## film of NbPd<sub>3</sub> (001) on cubic LaAlO<sub>3</sub> (110), fit 2
ML-r2SCAN+rVV10 with HSE06 band edges results
remark: this method failed a lab check
electron barrier: 0.7 eV

## Fm-3m CoSi2(110) on Fd-3m La2Hf2O7(110)
ML-r2SCAN+rVV10 with HSE06 band edges results
remark: this method failed a lab check
electron barrier: 2.4 eV

## Pm-3m TaIr3(111) on P63/mmc Na3As(10-10), fit 2
ML-r2SCAN+rVV10 with HSE06 band edges results
remark: this method failed a lab check
electron barrier: -0.3 eV

## P63/mmc Dy(0001) on Pm-3m Ca3PN(100), fit 4
ML-r2SCAN+rVV10 with HSE06 band edges results
remark: this method failed a lab check; 4f levels left out
electron barrier: 0.7 eV

## film of Nb<sub>5</sub>Si<sub>3</sub> (110) on NaF (100)
ML-r2SCAN+rVV10 with HSE06 band edges results
remark: this method failed a lab check
electron barrier: 1.9 eV

## film of SrNb<sub>4</sub>O<sub>6</sub> (001) on Ca<sub>3</sub>Ti<sub>2</sub>O<sub>7</sub> (100)
ML-r2SCAN+rVV10 with HSE06 band edges results
remark: this method failed a lab check
electron barrier: 0.5 eV

## film of Co<sub>2</sub>Si (100) on Ca<sub>2</sub>SnO<sub>4</sub> (101)
ML-r2SCAN+rVV10 with HSE06 band edges results
remark: this method failed a lab check
electron barrier: 1.1 eV

## film of β-W (111) on InGaP<sub>2</sub> (100) [zincblende (110)]
ML-r2SCAN+rVV10 with HSE06 band edges results
remark: this method failed a lab check
electron barrier: 0.8 eV

## film of ZrB<sub>2</sub> (11-20) on LaP (100)
ML-r2SCAN+rVV10 with HSE06 band edges results
remark: this method failed a lab check
electron barrier: -0.4 eV

## film of ZrTe<sub>2</sub> (0001) on cubic CdS (111)A
ML-r2SCAN+rVV10 with HSE06 band edges results
remark: this method failed a lab check
electron barrier: 1.4 eV

## film of Sr (0001) on Y<sub>2</sub>O<sub>3</sub> (110)
ML-r2SCAN+rVV10 with HSE06 band edges results
remark: this method failed a lab check
electron barrier: 0.9 eV

## film of Ti<sub>3</sub>AlN (100) on InGa<sub>3</sub>N<sub>4</sub> (010) [wurtzite (11-20)]
ML-r2SCAN+rVV10 with HSE06 band edges results
remark: this method failed a lab check
electron barrier: 0.1 eV